About these data: all values are estimated by a machine-learned model of the named method and are neither calculated nor measured. Some random noise has been added.

Modelling the Mo(110)/ZrN(110) (rock salt structure) interface with Mn at 0.92 monolayer coverage (remark: not checked against measurements) with ML-predicted r2SCAN, one finds that the relaxed work of separation (impurity left on the energetically preferred surface) is 4.1 J/m².
The pair binding energy that ML-predicted HSE06 assigns to substitutional Mg on the Ge site directly beside a single Ge vacancy in SiGe, ordered as zinc blende (the real alloy is random) (remark: all defects neutral) is about 2.15 eV.
ML-predicted r2SCAN segregation energy per dopant atom for an interstitial Au atom at the plane of contact between YZn and Si(110) (remark: an idealized interface): -2.6 eV.
In the ML-predicted r2SCAN description of a substitutional As atom sitting between the Zn film and the Si(111) surface (remark: an idealized interface), the interface segregation energy (referenced to the dopant inside the semiconductor, negative if the best interface site attracts it) is -1.2 eV.
When AgMg(110)/ZnTiO3(0001) (ilmenite structure) with S at an areal density of 9.0 nm^-2 between film and substrate (remark: this method failed a lab check: a work of adhesion's change between two substrates) is treated with ML-predicted r2SCAN+rVV10, the work of separation is 1.62 J/m².
Question: For the 1NN complex of a single Cr interstitial with the Ru-on-Ge substitution in SiGe, ordered as zinc blende (the real alloy is random), what is the neutral-state binding energy in ML-predicted HSE06? Answer: about 1.8 eV.
Within ML-predicted HSE06, the pair binding strength (energy by which the neutral pair lies below its separate neutral constituents) for an interstitial C atom directly beside Zr on the Si sublattice in SiGe comes to 1.5 eV.
Turning to amorphous Ta0.9Nb0.1O2.5 on Si(001) with an interstitial Cl atom at the interface (remark: an idealized interface; a learned potential made the glass), the ML-predicted r2SCAN minimum segregation energy (interface minus semiconductor interior, at the most favourable site) amounts to -2.78 eV.
If ML-predicted r2SCAN is used for C49-type TiSi2(010) covered first with 3.5 atoms of Cl per square nanometre and then with Al3Sc(111) (remark: not checked against measurements), the resulting separation energy per unit area (after relaxation, impurity kept on the side that minimizes the energy) is about 0.40 J/m².
Based on ML-predicted HSE06, the pairing energy (isolated neutral defects minus neutral pair, positive if bound) for one Na atom in an interstitial position directly beside B at an interstitial site in SiGe, ordered as zinc blende (the real alloy is random) is estimated at 1.32 eV.
With exchange and correlation described by ML-predicted HSE06, the complex binding energy (sum of the two neutral formation energies minus that of the neutral pair) for the Ta_Zn substitutional defect as a nearest neighbour of one Pt atom in place of a host Zn atom in ZnSe is about 2.5 eV.
Note that the ML-predicted r2SCAN+rVV10 relaxed film-substrate work of separation for Ce(001) deposited over 3.8e14 F atoms per square centimetre on Ta2C(01-11) (anti-CdI2 structure) (remark: this method has passed no lab check, and failed one on pairs that react) is 2.94 J/m².
